Machine-learning estimates for known or invented materials (not calculations).

ML-r²SCAN run on LaPO4 [P6222] finished: electron m* (∥ c) = 5.8 mₑ
ML-r2SCAN with spin–orbit coupling run on SrSiAs2PbO8 [P-1] finished: spin-splitting coefficient α_CB = 0.0000 eV Å
ML-r²SCAN run on CoPd3Ge4 [Pm] finished: interband imaginary permittivity ε″ at 1 eV = 28.3
ML-r2SCAN shifted to the HSE06 gap run on CaSiP2 [C2/c] finished: long-wavelength limit of the optical refractive index n_∞ = 2.93